These calculated values have been blurred a little, so none is exact

polar orthorhombic hafnia [Pca2_1], nearest-neighbor La_Hf–Ta_Hf pair
functional: approximate hybrid DFT (HSE06)
binding energy (positive if they attract) (La_Hf(-1) + Ta_Hf(+1) → La_Hf–Ta_Hf(0)): 0.41 eV

beta-gallium(III) oxide, nearest-neighbor Ge_Ga–Ti_Ga pair
functional: approximate hybrid DFT (HSE06)
binding energy (positive if they attract) (Ge_Ga(+1) + Ti_Ga(+1) → Ge_Ga–Ti_Ga(+2)): -0.59 eV

HfZrO4 [Pc], La on Zr's site next to Ti on Hf's site, an ordered alloy
functional: approximate hybrid DFT (HSE06)
binding energy (positive if they attract) (La_Zr(0) + Ti_Hf(0) → La_Zr–Ti_Hf(0)): 0.24 eV

bixbyite In2O3 [Ia-3], W on In's site next to interstitial O
functional: approximate hybrid DFT (HSE06)
binding energy (positive if they attract) (Fermi level at the conduction band's bottom): 3.67 eV

STO [I4/mcm], diffusion of interstitial S, tetragonal, charge state 0
functional: approximate DFT (r2SCAN)
migration barrier (in all three dimensions): 0.43 eV

4H-silicon carbide [P6_3mc], nearest-neighbor P_C–v_C pair
functional: approximate hybrid DFT (HSE06)
binding energy (positive if they attract) (Fermi level at the valence band's top): -0.3 eV

InGaZnO4 [P2/m], Sn on In's site next to Zn on Ga's site, an ordered alloy
functional: approximate hybrid DFT (HSE06)
binding energy (positive if they attract) (between neutral defects): 2.23 eV

zinc-blende Si0.5Ge0.5, nearest-neighbor B_Ge–v_Ge pair, compositionally ordered alloy
functional: approximate hybrid DFT (HSE06)
remark: B_Ge–v_Ge(-2) can rearrange into a lower defect; v_Ge(-1) can rearrange into a lower defect
binding energy (positive if they attract) (B_Ge(-1) + v_Ge(-1) → B_Ge–v_Ge(-2)): 0.21 eV

germanium, diffusion of interstitial Cl, charge state +1
functional: approximate hybrid DFT (HSE06)
migration barrier (in all three dimensions): 1.86 eV

zinc-blende InP [F-43m], C on P's site next to S on P's site
functional: approximate hybrid DFT (HSE06)
binding energy (positive if they attract) (Fermi level at the conduction band's bottom): 0.56 eV

zinc oxide, nearest-neighbor Sn_Zn–v_Zn pair
functional: approximate hybrid DFT (HSE06)
binding energy (positive if they attract) (Sn_Zn(+2) + v_Zn(0) → Sn_Zn–v_Zn(+2)): 1.33 eV

HfSiO4 [I41/amd], Ta migration by the interstitial mechanism, zircon-type, charge +5
functional: approximate DFT (r2SCAN)
migration barrier (along [0 0 1]): 1.52 eV

aluminum oxide [C2/m], diffusion of interstitial Br, θ-phase, charge state -1
functional: approximate hybrid DFT (HSE06)
remark: In r2SCAN a form with the displaced host atom further from the guest, or the host further rearranged, lies up to 0.5 eV below the lowest compact form
migration barrier (along [0 1 0]): 1.81 eV

diamond cubic Si [Fd-3m], Zn on Si's site next to interstitial Li
functional: approximate hybrid DFT (HSE06)
remark: at or just beyond a band edge in HSE06
transition level below conduction band (+1/0): 0.61 eV

MoS2 [P63/mmc], Ge migration by the interstitial mechanism, bulk 2H, charge +2
functional: approximate DFT (r2SCAN)
remark: r2SCAN's barrier changed by -0.16 eV from the smaller supercell to the larger, so it may not be converged in the cell's size
migration barrier (within the (0 0 1) plane): 1.4 eV

Ta [Im-3m], He migration by the interstitial mechanism, bcc
functional: approximate DFT (r2SCAN)
migration barrier (in all three dimensions): 0.36 eV

m-zirconium dioxide, nearest-neighbor La_Zr–Ta_Zr pair
functional: approximate hybrid DFT (HSE06)
binding energy (positive if they attract) (La_Zr(-1) + Ta_Zr(+1) → La_Zr–Ta_Zr(0)): 0.22 eV

aluminum nitride, nearest-neighbor Si_Al–Zr_Al pair
functional: approximate hybrid DFT (HSE06)
remark: the host may rearrange around Si_Al–Zr_Al(-1); the host may rearrange around Si_Al–Zr_Al(-2)
transition level above valence band (-1/-2): 5.92 eV

zinc selenide, migration of the Ga_Zn–v_Zn pair, charge state -1
functional: approximate DFT (r2SCAN)
migration barrier (in all three dimensions): 1.95 eV

aluminum arsenide, nearest-neighbor C_As–Si_Al pair
functional: approximate hybrid DFT (HSE06)
binding energy (positive if they attract) (Fermi level at the valence band's top): 0.33 eV

A-lanthana, nearest-neighbor Hf_La–Zr_La pair
functional: approximate hybrid DFT (HSE06)
binding energy (positive if they attract) (Hf_La(-1) + Zr_La(-1) → Hf_La–Zr_La(-2)): 0.04 eV

wurtzite BeO [P63mc], vacancy of Be next to a vacancy of O
functional: approximate hybrid DFT (HSE06)
transition level above valence band (0/-1): 5.95 eV

anatase titanium dioxide, nearest-neighbor F_O–F_O pair
functional: approximate hybrid DFT (HSE06)
binding energy (positive if they attract) (between neutral defects): -0.6 eV

α-quartz GeO2 [P3121], Mg on Ge's site
functional: approximate hybrid DFT (HSE06)
transition level above valence band (-1/-2): 2.72 eV